# Properties predicted by machine learning for materials that may not exist (not simulated directly)

With ML-r2SCAN with HSE06's shift, we obtain for amorphous Si40Ge33Na27 oxide (remark: a learned potential made the glass; this method failed a lab check) an estimated Tauc bandgap Eg of 4.95 eV.

Calculations on ScMnGa4 (space group Pmma) with ML-DFT (r2SCAN) yield a Drude plasma frequency of 2.88 eV.

Calculations on the β-Ga0.5Al1.5O3/β-AlGaO3 heterojunction, coherently strained to (−201)-oriented β-Ga2O3 with an ML model of a dielectric-dependent hybrid with spin–orbit coupling (remark: this method failed a lab check) yield a valence band offset of β-Al1.5Ga0.5O3 with respect to β-AlGaO3 of -0.18 eV.

With ML-r2SCAN, quasi-harmonic to first order, we obtain for VNiIrGa (space group I-4m2) a direction-averaged linear expansion coefficient αL(300 K) computed with the r2SCAN functional of 9.0 ppm/K.